Estimated by a model fitted to DFT

The C-Cu pair (CO–CuHf) in hafnium oxide (HfO<sub>2</sub>) in Pca2<sub>1</sub>, orthorhombic was studied in ML-predicted HSE, where its binding energy (positive if they attract) (Fermi level at mid-gap) equals 4.13 eV.

Within surrogate HSE, the As-Ti pair (AsAl–TiAl) in wurtzite AlN is found to have a binding energy (positive if they attract) (As_Al(+2) + Ti_Al(+1) → As_Al–Ti_Al(+3)) of -1.06 eV.